Estimates, from a fitted model

Columns: ML-estimated bandgap [eV]; ML-estimated Debye temperature [kelvins]; ML-estimated formation enthalpy per atom [eV/at.]
Na2B2GeSe6, 2.42 185 -0.57
Tl<sub>2</sub>Se<sub>7</sub>BiF<sub>2</sub>, 1.33 145 -0.58
Ho2ZnF4, 1.87 309 -3.24
Sr<sub>3</sub>In<sub>1.78</sub>Fe<sub>0.22</sub>O<sub>6</sub>, 2.99 372 -2.56
CTe<sub>4</sub>Cl<sub>2</sub>, 1.39 132 -0.02
B<sub>5.9</sub>Al<sub>0.1</sub>As, 3.29 969 -0.25
Zr<sub>0.46</sub>Ti<sub>0.54</sub>S<sub>3</sub>, 1.36 319 -1.44
ZnWN<sub>2</sub>, 1.29 467 -0.47
Ba3MgIrO6, 0.88 316 -2.50
V<sub>2</sub>SO<sub>6</sub> (space group P2<sub>1</sub>2<sub>1</sub>2), 1.60 398 -2.04
Cu<sub>2</sub>Sn<sub>0.2</sub>Si<sub>0.8</sub>S<sub>3</sub>, 1.96 335 -0.54
Lu<sub>4</sub>Ti(SeO)<sub>4</sub>, 0.29 263 -2.81
I2O11Sb2Se, 3.58 260 -0.97
NaBaAsS<sub>3</sub>, 2.61 220 -1.29
Rb3In3PtSe7, 1.79 154 -0.91
KNiBr<sub>3</sub>, 2.61 159 -1.24
CeVO4F, 2.74 372 -3.17
Li<sub>2</sub>Ga<sub>2</sub>Si<sub>0.2</sub>Ge<sub>0.8</sub>S<sub>6</sub>, 3.67 321 -1.02
LiS<sub>3</sub>, 2.27 289 -0.59
Rb2Ho4Cd2S9, 2.81 241 -1.89
Gd<sub>0.84</sub>Sc<sub>1.16</sub>Se<sub>3</sub>, 1.19 253 -1.98
Ge0.58TePb0.42, 0.47 162 -0.27
Cl<sub>12</sub>CoCs<sub>4</sub>Sb<sub>2</sub>, 2.38 154 -1.60
Lu<sub>0.08</sub>Nd<sub>0.92</sub>PO<sub>4</sub>, 7.68 481 -3.40
La<sub>0.8</sub>Nd<sub>0.2</sub>InO<sub>3</sub>, 4.04 412 -2.85
Cs<sub>1.96</sub>Rb<sub>0.04</sub>TiBr<sub>6</sub>, 1.73 125 -1.76
AgYSiS<sub>3.84</sub>Se<sub>0.16</sub>, 2.99 278 -1.26
SrLu<sub>2</sub>NiO<sub>5</sub> (space group Immm), 2.47 364 -3.08
Cs6NaInSiS7, 3.19 157 -1.35
KMg<sub>2</sub>BCl<sub>2</sub>O<sub>3</sub>, 7.34 323 -2.66
TlGeSe2, 1.45 141 -0.36
Cs<sub>0.9</sub>Rb<sub>0.1</sub>AlGe<sub>2</sub>O<sub>6</sub>, 5.35 399 -2.40